{"formula": "monoclinic Cu9 Mg3 Sc6 V1 Zr3", "sg": "P2_1/m, monoclinic", "xc": "ML-r2SCAN", "maximum plasma energy ħω_p [eV]": 2.44}
{"formula": "ZnMoO4", "sg": "I41/amd", "case": "(001) surface", "xc": "ML-r2SCAN", "estimated band gap at the surface [eV]": 3.61}
{"formula": "Pt3Si(110) on AuSn4(010)", "xc": "ML-r2SCAN+rVV10", "interfacial contact potential [eV]": 1.06}
{"formula": "triclinic Ta3 V2", "sg": "P-1, triclinic", "xc": "ML-r2SCAN", "bulk/shear modulus ratio": 2.91}